Within ML-HSE06 + SOC, the ZnTe/AlAs1−xSbx (x = 0.6875) heterojunction, pseudomorphic on InP(001) (remark: this method failed a lab check) is found to have a hole barrier from the first layer into the second of -0.17 eV. Within ML-r2SCAN+rVV10, the RhTe2/1L MoSSe (Se side down) junction is found to have a unrelaxed work of separation of 0.32 J/m².